Estimated by a model fitted to DFT

Compound; Method; Remark; Work of separation [J/m²]
film of cubic Nb(110) on orthorhombic ZnCl₂(110); ML-r2SCAN+rVV10; this method failed a lab check: work of separation; 1.38
film of cubic Ca(111) on tetragonal Nb₃Si₂(110); ML-r2SCAN+rVV10; -; 2.32